Surrogate-model predictions

Formula & Method & Remark & Work of separation [J/m²] \\
\hline
hexagonal Pd$_2$Si(11-21)/orthorhombic GeSe(100) interface & ML-predicted r²SCAN+rVV10 & this method failed a lab check: work of separation & 0.88 \\
Sn-terminated CaSnO$_3$(010) covered by CuZn(110) & ML-predicted r²SCAN+rVV10 & this method failed a lab check: a work of adhesion's change between two substrates & 1.52 \\
P42/mnm CoGa3(111) on P63/mmc ZrNi3(0001) & ML-predicted r²SCAN+rVV10 & - & 3.28 \\
cubic FeSi(110)/tetragonal MnO$_2$(110) interface & ML-predicted r²SCAN+rVV10 & - & 2.21 \\
Fm-3m PaN(100) on Fm-3m Au(110) & ML-predicted r²SCAN+rVV10 & - & 2.57 \\
Tl(0001) on N-ended Ta2N(11−21) (ε-Fe2N structure) & ML-predicted r²SCAN+rVV10 & this method has passed no lab check, and failed one on pairs that react & 0.9 \\
orthorhombic W$_2$C(010)/hexagonal TaSi$_2$(10-11) interface & ML-predicted r²SCAN+rVV10 & - & 4.36 \\
1T-PtTe$_2$(0001)/cubic SrMnO$_3$(111) interface & ML-predicted r²SCAN+rVV10 & this method failed a lab check: work of separation & 0.71 \\
fcc Pt(111)/cubic Yb(100) interface & ML-predicted r²SCAN+rVV10 & - & 4 \\
hexagonal NiAs(10-10)/CsCl-type TmTl(111) interface & ML-predicted r²SCAN+rVV10 & - & 2.49 \\
cubic PdCu$_3$(110)/orthorhombic GeS(001) interface & ML-predicted r²SCAN+rVV10 & this method failed a lab check: work of separation & 1.55 \\
Mo$_2$C(110) covered by V(110) & ML-predicted r²SCAN+rVV10 & this method has passed no lab check, and failed one on pairs that react & 5.04 \\
tetragonal MoSi$_2$(001)/fluorite-type NiSi$_2$(111) interface & ML-predicted r²SCAN+rVV10 & - & 2.47 \\
cubic Nb$_3$Pt(110)/orthorhombic BeSiN$_2$(010) interface & ML-predicted r²SCAN+rVV10 & this method failed a lab check: work of separation & 3.06 \\
L10 NbIr(110)/cubic Si(100) interface & ML-predicted r²SCAN+rVV10 & this method failed a lab check: work of separation & 4.94 \\
hexagonal YB$_2$(10-11)/trigonal SnSe$_2$(0001) interface & ML-predicted r²SCAN+rVV10 & this method failed a lab check: work of separation & 2.16 \\
β-gallia-structured Ga$_2$O$_3$(100) covered by Cr(110) & ML-predicted r²SCAN+rVV10 & this method failed a lab check: a work of adhesion's change between two substrates & 1.43 \\
B2 YAg(111)/hexagonal Ru(10-11) interface & ML-predicted r²SCAN+rVV10 & - & 3.34 \\
B2 TiTc(111)/PbFCl-type NdSF(001) interface & ML-predicted r²SCAN+rVV10 & this method failed a lab check: work of separation & 2.14 \\
Fm-3m Co(100) on P21/m ZrTe3(001) & ML-predicted r²SCAN+rVV10 & - & 1.46 \\
tetragonal ZrAl$_3$(001)/trigonal HfTe$_2$(0001) interface & ML-predicted r²SCAN+rVV10 & - & 0.64 \\
orthorhombic PdF$_4$(100)/trigonal MgI$_2$(0001) interface & ML-predicted r²SCAN+rVV10 & - & 0.39 \\
Fm-3m La(111) on P63/mcm Ti5Si3(0001) & ML-predicted r²SCAN+rVV10 & - & 2.62 \\
hexagonal AuSn(10-10)/cubic PbS(111) interface & ML-predicted r²SCAN+rVV10 & this method failed a lab check: work of separation & 0.51 \\
P-6m2 WN(0001) on P-3m1 BaMg2As2(0001) & ML-predicted r²SCAN+rVV10 & this method failed a lab check: work of separation & 2.19 \\
orthorhombic SrNbO$_3$(010)/L21 Co$_2$FeAl(100) interface & ML-predicted r²SCAN+rVV10 & - & 4.1 \\
Mg(0001) on HfSi(210) (FeB structure) & ML-predicted r²SCAN+rVV10 & this method has passed no lab check, and failed one on pairs that react & 1.98 \\
orthorhombic Zn$_2$SnO$_4$(010) [spinel (110)]/orthorhombic CaCl$_2$(010) interface & ML-predicted r²SCAN+rVV10 & - & 1.04 \\
P21/m Pt6Si5(001) on Pnma Ni2Si(100) & ML-predicted r²SCAN+rVV10 & - & 3.39 \\
cubic ZrIr$_3$(100)/cubic GaAs(100) interface & ML-predicted r²SCAN+rVV10 & this method failed a lab check: work of separation & 3.95 \\
tetragonal MnPd(101)/cubic Cu$_3$NbSe$_4$(110) interface & ML-predicted r²SCAN+rVV10 & this method failed a lab check: work of separation & 1.55 \\
tetragonal BaSrTi$_2$O$_6$(100) [perovskite (110)]/tetragonal Si$_3$Ge(110) [diamond structure (100)] interface & ML-predicted r²SCAN+rVV10 & - & 1.38 \\